Calculated results with some random noise added

## monoclinic HfO2 (space group P21/c), Nb on Hf's site next to a vacancy of Hf
approximate HSE results
remark: the host may rearrange around Nb_Hf–v_Hf(+1); Nb_Hf–v_Hf can rearrange into a lower defect; the host may rearrange around v_Hf(0)
pairing energy (isolated defects minus complex) for Nb_Hf (q = +1) + V_Hf (q = 0) → (Nb_Hf–V_Hf) (q = +1): 0.52 eV